| Formula | Symmetry | Functional | Electron mass (along c) [m_e] |
|---|---|---|---|
| CuTaWO7 | #14 | ML-r²SCAN+rVV10 | 1.74 |
| RbSn3Sb3 | Pnma | ML-r²SCAN+rVV10 | 0.71 |